Task: estimate the ML model of a dielectric-dependent hybrid+SOC result for the junction between CaSnO3 and Ag0.5K0.5SbO3 on AgSbO3(001) (remark: this method failed a lab check).
Answer: electron barrier from the first layer into the second -2.88 eV

Q: What does an ML model of a dielectric-dependent hybrid+SOC give for the junction between KTaO3 and NaNbO3 on LaInO3(001) (remark: this method failed a lab check)?
A: The electron barrier from the first layer into the second is -0.48 eV.

Task: estimate the ML model of a dielectric-dependent hybrid+SOC result for β-Al0.75Ga1.25O3/β-Al1.5In0.25Ga0.25O3 on β-Al0.75In0.25GaO3(010) (remark: this method failed a lab check).
Answer: electron barrier from the first layer into the second 0.19 eV

Q: What does an ML model of a dielectric-dependent hybrid+SOC give for the junction between KNb0.5Ta0.5O3 and KNbO3 on NaTa0.25Sb0.75O3(001) (remark: this method failed a lab check)?
A: The electron barrier from the first layer into the second is -0.31 eV.

Q: What does an ML model of a dielectric-dependent hybrid+SOC give for the junction between SrHfO3 and SrSn0.75Zr0.25O3 on SrTiO3(001) (remark: this method failed a lab check)?
A: The electron barrier from the first layer into the second is -0.87 eV.

Q: What does an ML model of a dielectric-dependent hybrid+SOC give for the junction between AgNbO3 and KNb0.5Ta0.5O3 on BaTiO3(001) (remark: this method failed a lab check)?
A: The electron barrier from the first layer into the second is 0.26 eV.

Q: What does an ML model of a dielectric-dependent hybrid+SOC give for the junction between NaSb0.25Nb0.75O3 and CaHfO3 on KTa0.75Nb0.25O3(001) (remark: this method failed a lab check)?
A: The electron barrier from the first layer into the second is 3.02 eV.

Q: What does an ML model of a dielectric-dependent hybrid+SOC give for LaScO3/KTaO3 on Ba0.5Sr0.5TiO3(001) (remark: this method failed a lab check)?
A: The electron barrier from the first layer into the second is -2.61 eV.

Task: estimate the ML model of a dielectric-dependent hybrid+SOC result for the junction between β-Ga1.75In0.25O3 and β-AlGaO3 on β-AlGaO3(−201) (remark: this method failed a lab check).
Answer: electron barrier from the first layer into the second 1.00 eV

Q: What does an ML model of a dielectric-dependent hybrid+SOC give for the junction between β-Ga1.25Al0.75O3 and β-In0.25Al0.75GaO3 on β-In0.25Ga1.75O3(001) (remark: this method failed a lab check)?
A: The electron barrier from the first layer into the second is -0.15 eV.

Q: What does an ML model of a dielectric-dependent hybrid+SOC give for β-In0.25Ga1.75O3/β-Al0.75In0.5Ga0.75O3 on β-Al0.5Ga1.5O3(−201) (remark: this method failed a lab check)?
A: The electron barrier from the first layer into the second is 0.22 eV.

Task: estimate the ML model of a dielectric-dependent hybrid+SOC result for KTa0.5Sb0.5O3/KNbO3 on BaSnO3(001) (remark: this method failed a lab check).
Answer: electron barrier from the first layer into the second -1.26 eV